A fitted model's guesses.

ML-r2SCAN with HSE06 band edges run on dilithium oxide (Fm-3m), vanadium substitutional on Li (remark: further charges may be stable) finished: transition level above valence band (+1/0) = 4.93 eV
ML-DD-RSH-CAM run on ordered CuSn0.5Si0.5Se0.5S1.5 (Cm), Nd atom occupying a Sn lattice site (remark: further charges may be stable; 4f levels left out) finished: transition level above valence band (+1/0) = 1.71 eV
ML-r2SCAN with HSE06 band edges run on Al2Ge5O13 (P-1), V_Ge (remark: further charges may be stable) finished: transition level above valence band (+1/0) = 1.03 eV
ML-DD-RSH-CAM run on tin tetrafluoride (#139), Ho on the Sn site (remark: further charges may be stable; 4f levels left out) finished: transition level above valence band (+1/0) = 2.40 eV
ML-HSE06 run on NH4CsF2 (Pnma), S_F (remark: further charges may be stable) finished: transition level above valence band (+1/0) = 3.40 eV
ML-HSE06 run on hafnium trisulphide (P2_1/m), Cl_S (remark: further charges may be stable) finished: transition level above valence band (+1/0) = 1.91 eV
ML-HSE06 run on gallium orthotantalate (P2/c), W_Ta (remark: further charges may be stable) finished: transition level above valence band (+1/0) = 3.79 eV
ML-HSE06 run on strontium thiocyanate (C2/c), H_i (remark: further charges may be stable) finished: transition level above valence band (+1/0) = 2.41 eV
ML-HSE06 run on Bi2PoO4Se (P1), Ge_O (remark: further charges may be stable) finished: transition level above valence band (+1/0) = 1.21 eV
ML-r2SCAN with HSE06 band edges run on ThOSe (P4/nmm), N on Se's site (remark: further charges may be stable) finished: transition level above valence band (+1/0) = 0.30 eV
ML-r2SCAN with HSE06 band edges run on Mg2Ge (Fm-3m), Zr on Mg's site (remark: further charges may be stable) finished: transition level above valence band (+1/0) = 0.46 eV
ML-r2SCAN with HSE06 band edges run on Mg2TaN3 (C2/c), Mg_i (remark: further charges may be stable) finished: transition level above valence band (+1/0) = 2.53 eV
ML-HSE06 run on ordered In0.5Ga0.5N (I-42d), O_N (remark: further charges may be stable) finished: transition level above valence band (+1/0) = 1.50 eV
ML-HSE06 run on titanium(IV) oxide (Pbcn), Zn_Ti (remark: further charges may be stable) finished: transition level above valence band (+1/0) = 0.65 eV
ML-r2SCAN with HSE06 band edges run on tetragonal arsenic anhydride, Cr_As (remark: further charges may be stable) finished: transition level above valence band (+1/0) = 1.72 eV
ML-r2SCAN with HSE06 band edges run on SrSnF6 (Fm-3m), V_F (remark: further charges may be stable) finished: transition level above valence band (+1/0) = 5.20 eV
ML-r2SCAN+rVV10 with HSE06 band edges run on Ba2TiS4 (Pnma), Nb on Ti's site (remark: further charges may be stable) finished: transition level above valence band (+1/0) = 2.36 eV
ML-HSE06 run on CaCu2S2 (P-3m1), Sm_Ca (remark: further charges may be stable; 4f levels left out) finished: transition level above valence band (+1/0) = 2.33 eV
ML-DD-RSH-CAM run on strontium monosulfide (Fm-3m), F_S (remark: further charges may be stable) finished: transition level above valence band (+1/0) = 4.05 eV
ML-DD-RSH-CAM run on β-cuprous thiocyanate (P6_3mc), H_i (remark: further charges may be stable) finished: transition level above valence band (+1/0) = 1.05 eV
ML-HSE06 run on BaMgO2 (Cmcm), Cl_O (remark: further charges may be stable) finished: transition level above valence band (+1/0) = 4.72 eV
ML-r2SCAN with HSE06 band edges run on tungstia (Pbcn), H_i (remark: further charges may be stable) finished: transition level above valence band (+1/0) = 2.90 eV
ML-HSE06 run on HgCdS2 (Pmn21), La on Hg's site (remark: further charges may be stable) finished: transition level above valence band (+1/0) = 1.21 eV
ML-r2SCAN with HSE06 band edges run on MgBe2N2 (I4/mcm), N vacancy (remark: further charges may be stable) finished: transition level above valence band (+1/0) = 3.61 eV
ML-r2SCAN+rVV10 with HSE06 band edges run on ordered Hf0.125Ti0.875SnO4 (P2_1), V_O (remark: further charges may be stable) finished: transition level above valence band (+1/0) = 3.29 eV
ML-r2SCAN with HSE06 band edges run on Si3VS4 (P-43m), Si_V (remark: further charges may be stable) finished: transition level above valence band (+1/0) = 0.99 eV
ML-DD-RSH-CAM run on NaPaF6 (R-3), F_i (remark: further charges may be stable) finished: transition level above valence band (+1/0) = 3.22 eV
ML-r2SCAN with HSE06 band edges run on Ag2V4O11 (C2/m), Cr on V's site (remark: further charges may be stable) finished: transition level above valence band (+1/0) = 0.80 eV
ML-DD-RSH-CAM run on Cd2ZnS3 (Cc), Zn_S (remark: further charges may be stable) finished: transition level above valence band (+1/0) = 2.38 eV
ML-DD-RSH-CAM run on Y2TeSe2 (Immm), Se_Y (remark: further charges may be stable) finished: transition level above valence band (+1/0) = 0.81 eV
ML-r2SCAN with HSE06 band edges run on magnesium metagermanate (C2/c), Au_Mg (remark: further charges may be stable) finished: transition level above valence band (+1/0) = 2.05 eV
ML-HSE06 run on cubic perovskite potassium metatantalate, V_O (remark: further charges may be stable) finished: transition level above valence band (+1/0) = 3.62 eV